Machine-learning estimates, not calculations

P-3m1 Ag2F(01-11) on P6/mmm TiB2(10-11) by surrogate r2SCAN+rVV10 => work of separation 2 J m⁻²
Y2C3(110)/W5Si3(110) by surrogate r2SCAN+rVV10 => work of separation 2.8 J m⁻²
UO3(100)/NbFeSb(110) by surrogate r2SCAN+rVV10 => work of separation 1.9 J m⁻²
TbMg(100)/Hf5Ge3(10-10) by surrogate r2SCAN+rVV10 => work of separation 2.9 J m⁻²
P63/mmc MoTe2(0001) on R-3m UO2F2(0001) by surrogate r2SCAN+rVV10 => work of separation 0.2 J m⁻²
Pm-3n Nb3Pt(100) on Pca21 ZrO2(100) by surrogate r2SCAN+rVV10 (remark: this method failed a lab check: work of separation) => work of separation 2.8 J m⁻²
V3Ge(110)/YPtSb(110) by surrogate r2SCAN+rVV10 (remark: this method failed a lab check: work of separation) => work of separation 3.2 J m⁻²
P4/mbm V3B2(110) on Pm-3m Ti3AlC(110) by surrogate r2SCAN+rVV10 => work of separation 5.5 J m⁻²
CoCr2O4(111)/BiTaO4(010) by surrogate r2SCAN+rVV10 => work of separation 1.3 J m⁻²
Ni(001) on CoSi(001) (FeSi structure) by surrogate r2SCAN+rVV10 (remark: this method has passed no lab check, and failed one on pairs that react) => work of separation 4.1 J m⁻²
Pm-3m Ti3AlC(100) on P6/mmm LaCu2(10-11) by surrogate r2SCAN+rVV10 => work of separation 2.4 J m⁻²
monoclinic MoO2(10-1)/hexagonal MoS2(0001) by surrogate r2SCAN+rVV10 (remark: this method failed a lab check: work of separation) => work of separation 0.3 J m⁻²